Surrogate-model predictions for real and hypothetical materials (not calculations)

the CdSSe (Se fraction 0.3125)–In0.625Al0.375As0.25P0.75 heterointerface (substrate: InAs0.625Sb0.375(001)) was studied in ML-HSE06 + spin-orbit coupling (remark: this method failed a lab check), where its conduction-band offset (second layer minus the first layer) equals 0.4 eV.
amorphous Sb16Ag19Ge7Te58 was studied in ML-r2SCAN+rVV10 (remark: a learned potential made the glass), where its formation energy per atom equals 0.0 eV/atom.
Within ML-r²SCAN, a neutral Cu vacancy defect in AuCu2Ti12C2 (Pmm2) (Cu-rich growth conditions) is found to have a formation energy of 2.1 eV.
PtTe7Se32 (P3) was studied in ML-r2SCAN+rVV10, where its CBM effective mass equals 1.4 mₑ.
melt-quenched amorphous Se-Te-Ge (25 at.% Te and 17 at.% Ge, balance Se) was studied in ML-r2SCAN+rVV10 (remark: a learned potential made the glass), where its mass per unit volume equals 4.6 g/cm3.
Within ML-r²SCAN, Al4Zn3AsPd6Rh4 (Pmma) is found to have an E_form of -0.7 eV/atom.
Within ML-r2SCAN+rVV10 with HSE06 band edges, Fm-3m Li2S(111) on Fm-3m CaS(100) is found to have a valence-band offset (film minus the substrate) of -0.2 eV.
Within ML-r2SCAN+U, CdCa3O4 (R3) (remark: without LO-TO splitting) is found to have an ω_max(Γ) of 514 cm^-1.
Within ML-r2SCAN+rVV10, a neutral Li vacancy in Li2TeS3 (Cc) (Li-rich) is found to have a formation energy of 3.4 eV.
c-BN(001) contacted by PtSi was studied in ML-r²SCAN, where its interfacial energy equals 3.8 J m⁻².
Nb7DyTb2O22 (P1) was studied in ML-r²SCAN, where its modulus of rigidity (G) equals 68 GPa.
Within ML-r²SCAN, melt-quenched amorphous hafnium aluminum yttrium oxide (Hf0.56Al0.31Y0.13O1.78) (remark: a learned potential made the glass) is found to have a DC dielectric constant of 16.
A (110)-oriented surface of pyrochlore Sn2Pr2O7 was studied in an ML model of the study of adsorption in HSE06+D4 (starting from r2SCAN's structures), where its HSE06+D4 adsorption energy of oxygen equals 1.2 eV.
MnCl2 (P-3m1) was studied in ML-r2SCAN+rVV10, where its hole effective mass mh* equals 3 mₑ.
Within ML-r2SCAN+rVV10, the Ir(001)/WO3(010) interface (remark: this method failed a lab check) is found to have an interface separation energy of 0.8 J m⁻².
RhPTe (P213) was studied in ML-r²SCAN, where its hole effective mass mh* equals 0.30 mₑ.